Surrogate-model predictions

* Ba (110)/Ti-terminated Ti2SnC (0001) stack: ML-r²SCAN+rVV10 (remark: this method has passed no lab check, and failed one on pairs that react) interface separation energy 1.75 J/m2
* P42/mnm TaO2(110) on I41/amd ZrSiO4(110): ML-r²SCAN+rVV10 (remark: this method failed a lab check: work of separation) work of separation per unit area 1.19 J/m2